Estimated by a model fitted to DFT

HfZrO4 in Pc, As on O's site next to Ta on Zr's site, an ordered alloy by ML-DFT-HSE06 (remark: shallow levels aren't counted) -> transition level above valence band (+6/+4) 1.62 eV
anatase (titanium dioxide), substitutional C impurity at the O site paired with a C interstitial by ML-predicted DFT-HSE06 -> binding energy (positive if they attract) (C_O(-2) + C_i(+2) → C_O–C_i(0)) 2.36 eV
gallium phosphide, substitutional F impurity at the P site paired with a substitutional Lu impurity at the Ga site by ML-estimated DFT-HSE06 (remark: shallow levels aren't counted) -> transition level above valence band (+2/+1) 0.83 eV
C in Fd-3m, Ga on C's site next to P on C's site by ML-estimated DFT-HSE06 -> binding energy (positive if they attract) (Ga_C(0) + P_C(+1) → Ga_C–P_C(+1)) -0.65 eV
theta-Al2O3 in C2/m, Sn on Al's site next to a vacancy of O by estimated DFT-HSE06 (remark: shallow levels aren't counted) -> transition level above valence band (+1/0) 5 eV
4H-silicon carbide in P63mc, substitutional P impurity at the Si site paired with a Fe interstitial by ML-DFT-HSE06 -> binding energy (positive if they attract) (P_Si(+1) + Fe_i(0) + e⁻ → P_Si–Fe_i(0)) 0.14 eV
monoclinic hafnium oxide, substitutional Nb impurity at the Hf site paired with a substitutional Ti impurity at the Hf site by surrogate DFT-HSE06 (remark: shallow levels aren't counted) -> transition level above valence band (-1/-2) 4.77 eV
β-gallium oxide, substitutional Fe impurity at the Ga site paired with a substitutional P impurity at the O site by estimated DFT-HSE06 -> binding energy (positive if they attract) (Fe_Ga(0) + P_O(+3) → Fe_Ga–P_O(+3)) 0.28 eV
silicon, Ag on a lattice site paired with a Mn interstitial by ML-estimated DFT-HSE06 -> binding energy (positive if they attract) (Ag_Si(-1) + Mn_i(0) → Ag_Si–Mn_i(-1)) 1.85 eV
aluminum arsenide, S_{i} diffusion, doubly negative by surrogate DFT-HSE06 -> migration barrier 1.39 eV
aluminum nitride, substitutional Ge impurity at the Al site paired with a K interstitial by ML-estimated DFT-HSE06 -> binding energy (positive if they attract) (Ge_Al(-1) + K_i(+1) → Ge_Al–K_i(0)) 1.15 eV
gallium nitride, substitutional Mg impurity at the Ga site paired with a substitutional W impurity at the Ga site by ML-DFT-HSE06 -> binding energy (positive if they attract) (Mg_Ga(-1) + W_Ga(+1) → Mg_Ga–W_Ga(0)) 0.56 eV
calcium fluoride in Fm-3m, substitutional In impurity at the Ca site paired with a K interstitial by ML-DFT-HSE06 -> binding energy (positive if they attract) (In_Ca(-1) + K_i(+1) → In_Ca–K_i(0)) 0.93 eV
CuAu-I ordered InGaAs2 in P-4m2, N on As's site next to Sn on In's site, an ordered alloy by ML-predicted DFT-HSE06 (remark: shallow levels aren't counted) -> transition level above valence band (+1/-1) 0.55 eV
argutite (germanium dioxide), substitutional Zr impurity at the Ge site paired with a Ge vacancy by estimated DFT-HSE06 -> binding energy (positive if they attract) (Zr_Ge(0) + v_Ge(-2) → Zr_Ge–v_Ge(-2)) 0.81 eV
zinc-blende boron nitride in F-43m, migration of the Lu_{B}–V_{B} pair, triply negative by ML-predicted DFT-HSE06 -> migration barrier 3.78 eV
cadmium telluride, N_{i} diffusion, net charge 0 by ML-DFT-HSE06 -> migration barrier 0.87 eV
hexagonal lanthanum oxide in P-3m1, substitutional Hf impurity at the La site paired with a substitutional Sn impurity at the La site by estimated DFT-HSE06 -> binding energy (positive if they attract) (Hf_La(-1) + Sn_La(-3) → Hf_La–Sn_La(-4)) 0.38 eV
IGZO in P2/m, substitutional Ca impurity at the In site paired with a substitutional Y impurity at the In site, long-range-ordered alloy by estimated DFT-HSE06 (remark: shallow levels aren't counted) -> transition level above valence band (0/-1) 0.51 eV
monoclinic ZrO2 in P21/c, C on Zr's site next to Sr on Zr's site by estimated DFT-HSE06 -> binding energy (positive if they attract) (C_Zr(+1) + Sr_Zr(0) → C_Zr–Sr_Zr(+1)) 1.73 eV
quartz (silica) in P3221, substitutional Lu impurity at the Si site paired with a substitutional Zn impurity at the Si site by ML-predicted DFT-HSE06 -> binding energy (positive if they attract) (Lu_Si(-1) + Zn_Si(-2) → Lu_Si–Zn_Si(-3)) -1.77 eV
zinc-blende Si0.5Ge0.5 in F-43m, substitutional As impurity at the Si site paired with a substitutional Pt impurity at the Si site, long-range-ordered alloy by surrogate DFT-HSE06 (remark: shallow levels aren't counted) -> transition level below conduction band (+1/0) 0.77 eV
zirconium silicate in I41/amd, substitutional C impurity at the Zr site paired with a substitutional Sb impurity at the Si site by surrogate DFT-HSE06 (remark: shallow levels aren't counted) -> transition level above valence band (-3/-5) 6.24 eV
WSe2 in P63/mmc, Ru migration by the interstitial mechanism, bulk 2H, charge +2 by ML-DFT-r2SCAN -> migration barrier 1.39 eV
Si2N2O in Cmc21, Ti on Si's site next to a vacancy of Si by ML-predicted DFT-HSE06 -> binding energy (positive if they attract) (Ti_Si(0) + v_Si(-3) → Ti_Si–v_Si(-3)) 1.01 eV
gallium antimonide, migration of the Na_{Ga}–V_{Ga} pair, singly negative by ML-estimated DFT-r2SCAN -> migration barrier 1.87 eV